Estimates, from a fitted model

Columns: ML-estimated formation enthalpy per atom [eV/at.]; ML-estimated atomic volume Ω [Å^3]
ErOF [P21/c] | -4.24, 12.9
In3Se4 | -0.61, 26
TmTi2 | -0.05, 21
Zn2SO4 | -1.66, 13.6
CoTe3 | -0.20, 24
K2As2CoO7 | -1.75, 15.5
MgSiN2Yb0.018Sm0.002O0.03 | -1.42, 10.8
V5Ni6 | -0.17, 12.1
Dy2SSe2 | -2.22, 25
AuCo2 | 0.09, 13.1
ZrSnO4 | -2.90, 11.8
Yb2Cd3S6 | -1.39, 23
CuSe3 | -0.08, 22
La4Si2SO9 | -3.57, 15.2
CsLa2Se6 | -1.58, 31
Mn6Br4S2 | -0.91, 23
K2TbYb2H11 | -0.54, 13.5
Cl3Zn0.4Cd0.6Rb | -1.80, 27
Ca5Cl22Ir3 [P21212] | -1.59, 26
Ni3SO6 | -1.41, 10.6
SiW3 [Fm-3m] | -0.12, 14.7
NdAs5O14 | -1.79, 13.3
CsAlTe | -0.76, 39
AlH | -0.03, 12.5
PtI | -0.12, 27
AlDy3Se6 | -1.85, 25
Ge0.04Hf0.96N1.33 | -1.74, 11.1
Mg5In3 [P63/mcm] | -0.13, 23
Sr2CoNbO6 | -2.81, 12.1
KHBr2 | -1.28, 28
AlFe3I12Cl6 | -0.60, 36
SrTeS3 | -1.00, 26